Estimates from a network trained on simulations (not calculations):

Within ML-r2SCAN+rVV10, RaHfBe2SiS7 (space group No. 160) is found to have a shear modulus of 29.2 GPa.
the strontium palladium antimonide Sr3Pd15Sb2 (space group No. 123) was studied in ML-r²SCAN, where its shear modulus equals 37.0 GPa.
Within ML-r²SCAN, the Nb-Co-Pt compound NbCoPt2 (space group No. 139) is found to have a shear modulus of 113 GPa.
Within ML-r2SCAN+rVV10, Mg3(AlO3)(OH)2F (space group No. 11) is found to have a shear modulus of 65 GPa.
Ca7In2Mo12Ir5O12 (space group No. 189) was studied in ML-r²SCAN, where its shear modulus equals 76 GPa.
Within ML-r²SCAN, Sr9Ca3H24IrPt3 (space group No. 1) is found to have a shear modulus of 25.5 GPa.
the calcium yttrium zirconium telluride CaY2ZrTe6 (space group No. 12) was studied in ML-r2SCAN+rVV10, where its shear modulus equals 19.0 GPa.
the potassium rhodium sulfide K3Rh11S18 (space group No. 12) was studied in ML-r²SCAN, where its shear modulus equals 34.1 GPa.
Within ML-r²SCAN, HfZrTi6Mn2Fe2 (space group No. 127) is found to have a shear modulus of 52 GPa.
Ca3IrSi2O9 (space group No. 2) was studied in ML-r²SCAN, where its shear modulus equals 45.3 GPa.
Within ML-r²SCAN, NbNiPd2 (space group I4) is found to have a shear modulus of 81 GPa.
Within ML-r²SCAN, Sc3Co2Sn3GeIr3 (space group No. 216) is found to have a shear modulus of 63 GPa.
Lu3Fe4Ni6B5 (space group P4mm) was studied in ML-r²SCAN, where its shear modulus equals 97 GPa.
Within ML-PBEsol, the osmium boride OsB (space group No. 187) is found to have a shear modulus of 231 GPa.
the Ba-Li compound BaLi (space group No. 62) was studied in ML-r2SCAN+rVV10, where its shear modulus equals 5.4 GPa.
Within ML-r²SCAN, AuRu(PO4)2 (space group P-1) is found to have a shear modulus of 34.8 GPa.